Learned estimates of DFT results for known or invented materials

[ML-r2SCAN meta-GGA] MoSc2B6 (space group #191): opaque-surface solar absorptance α_sol = 46.8 %
[ML-r2SCAN meta-GGA] Ag7Cr (space group #225): longitudinal wave speed c_L = 3.87 km/s